Machine-learning estimates, not calculations

Compound & Method & Remark & Ideal work of separation [J m⁻²] \\
\hline
ReB$_2$(10$\bar{1}$0) covered by Zn(0001) & estimated r²SCAN+rVV10 & this method has passed no lab check, and failed one on pairs that react & 2.8 \\